| Formula | Symmetry | System | Theory | Result |
|---|---|---|---|---|
| As2Co3Mn3O14Te | P21, monoclinic | - | ML-HSE | birefringence 0.027 |
| Bi8CoO28Ti7 | P1, triclinic | - | ML-r²SCAN | magnetisation 0.045 T |
| K3V(PO4)2 | Pm-3n | - | ML-r²SCAN+U shifted to the HSE06 gap | estimated onset above band gap 0.441 eV |
| Cd2GaIrMg2S7 | P3, trigonal | - | ML-r²SCAN+rVV10 | hole mass (in the ab plane) 2.13 m_e |
| CS | Pnnm, orthorhombic | - | ML-r²SCAN | hole Frohlich coupling 0.280 |
| NaO3V | R3m, rhombohedral | - | ML-HSE | estimated least direct gap with spin-orbit coupling 3.92 eV |
| Hg3K2S8Si2 | C2, monoclinic | 300 K | ML-r²SCAN+rVV10 | four phonon percent of heat carrying phonons scattering 19.2 |
| Cr2NpO8Tl | I-4m2, tetragonal | - | ML-r²SCAN | electron mass (along c) 9.4 m_e |
| P-6m2 WN(10-12)/P4/nmm SmSF(001) stack | - | - | ML-r²SCAN+rVV10 | interface dipole -0.36 eV |
| Ba7CoGa9Rh11Zn | P3m1, trigonal | - | ML-r²SCAN | rms Fermi velocity 3.05 ×10⁵ m/s |
| CsSe3YZn | Cmcm, orthorhombic | 300 K | ML-r²SCAN+rVV10 | lattice thermal diffusivity 1.25 mm²/s |
| N3NaO11U | R-3c, rhombohedral | - | ML-HSE | estimated band gap with spin-orbit coupling 4.53 eV |